formula & space group & system & theory & remark & result \\
\hline
AlAu on amorphous HfSiO4 & - & - & ML-r2SCAN meta-GGA & a learned potential made the glass & unrelaxed work of separation 1.12 J/m^2 \\
Ga3SnTe4 & C2/m & interstitial Te & ML-r2SCAN+rVV10 with HSE06 band edges & further charges may be stable & trap level Et − Ev (+1/0) 0.24 eV \\
ZrTi2ZnN & P4/mmm & (N_Zn + Zn_N) defect complex, charge: 0 & ML-r2SCAN meta-GGA & - & formation energy of a close antisite pair 4.68 eV \\
Sr4PtTi2O10(201) slab & Cmce & from the bulk band edges & ML-HSE06 hybrid DFT & - & ionization potential (IP) 6.25 eV \\
WNi3Zn2 & P4/mmm & (101) surface & ML-r2SCAN meta-GGA & - & WF 4.57 eV \\
ScVTe4 & P-1 & - & ML-r2SCAN meta-GGA & - & κL (avg., isotopically pure, 300 K, r2SCAN-BTE) 1.61 W/m·K \\
Ge4TeC3 & I4_122 & - & ML-HSE06 hybrid DFT & - & predicted band gap 0.56 eV \\
H13C12N11 & P-1 & - & ML-r2SCAN+rVV10 & - & formation energy 0.06 eV/atom \\
luzonite-type In0.25Ga0.75N & - & - & ML-r2SCAN+rVV10 & - & effective mass (holes) 1.08 mₑ \\
RuGa2 & Cmcm & (Ga_Ru + Ru_Ga) defect complex, charge: 0 & ML-r2SCAN meta-GGA & - & formation energy of a close antisite pair 3.06 eV \\
Sr2NbFe3O12 & Pnc2 & - & ML-r2SCAN meta-GGA & - & effective mass of electrons 2.02 mₑ \\
Zr6MnGa2 & P-62m & - & ML-r2SCAN meta-GGA & - & formation energy -0.32 eV/atom \\
Sr3Al4S9 & P-1 & vanadium replacing Sr, Δμ at the growth limit of lowest defect ΔHf & ML-r2SCAN with HSE06 band edges & further charges may be stable & midgap formation energy 1.17 eV \\
Ba2Mg3Zr5Zn5 & P-3m1 & (0001) surface & ML-r2SCAN meta-GGA & - & specific surface energy 0.44 J/m^2 \\
Nb(110) on B-ended NbB2(0001) (aluminium diboride structure) & - & - & ML-r2SCAN+rVV10 & this method failed a lab check & work of separation 5.88 J/m^2 \\
Cs3K2Al3TiF18 & Cm & - & ML-HSE06 hybrid DFT & - & predicted band gap 6.58 eV \\